Machine-learning estimates, not calculations

Compound & Theory & Remark & Work of separation [J/m²] \\
\hline
Pbcn W$_2$C(101)/I4$_1$md NbP(101) & estimated r²SCAN+rVV10 & - & 4.27 \\
Cu$_3$Au(111) on top of Mo-ended Mo$_2$B(001) & estimated r²SCAN+rVV10 & this method has passed no lab check, and failed one on pairs that react & 3.86 \\
R$\bar{3}$m Ti$_8$C$_5$(0001)/Fm$\bar{3}$m Au(111) & estimated r²SCAN+rVV10 & - & 4.17 \\
P4/nmm NdOCl(001)/Immm Na$_2$PtO$_2$(001) & estimated r²SCAN+rVV10 & - & 0.36 \\
P$\bar{6}$m2 NbN(10$\bar{1}$0)/Fm$\bar{3}$m ScSb(100) & estimated r²SCAN+rVV10 & - & 1.4 \\
P4/mmm MnPt(110)/P$\bar{3}$m1 Zr$_5$Te$_6$(10$\bar{1}$0) & estimated r²SCAN+rVV10 & - & 2 \\
Pnma CaSnO3(010) on Fd-3m CoAl2O4(100) & estimated r²SCAN+rVV10 & - & 2.83 \\
Zr(0001) on WO2(100) (tugarinovite structure) & estimated r²SCAN+rVV10 & this method has passed no lab check, and failed one on pairs that react & 3.4 \\
P6$_3$/mmc Nb$_2$AlC(0001)/F$\bar{4}$3m NbFeSb(100) & estimated r²SCAN+rVV10 & this method failed a lab check: work of separation & 3.87 \\
Fm$\bar{3}$m Ir(110)/I4/mcm Ir$_3$Si(001) & estimated r²SCAN+rVV10 & - & 5.36 \\
Pmmn Ag$_3$Sn(100)/Im$\bar{3}$m Cr(100) & estimated r²SCAN+rVV10 & - & 2.41 \\
P6$_3$/mmc Mg(10$\bar{1}$0)/I4/mmm Sr$_2$ZnN$_2$(110) & estimated r²SCAN+rVV10 & this method failed a lab check: work of separation & 1.14 \\
Fm$\bar{3}$m LuS(100)/Cmcm TiSi$_2$(010) & estimated r²SCAN+rVV10 & - & 2.06 \\
Cmcm ScGe(111)/I4$_1$/amd HfSiO$_4$(101) & estimated r²SCAN+rVV10 & this method failed a lab check: work of separation & 1.73 \\
P2$_1$3 RhSi(110)/Fm$\bar{3}$m K$_2$S(111) & estimated r²SCAN+rVV10 & this method failed a lab check: work of separation & 0.58 \\
Hf(0001) on top of zinc blende-type BN(110) & estimated r²SCAN+rVV10 & this method failed its lab check & 2.8 \\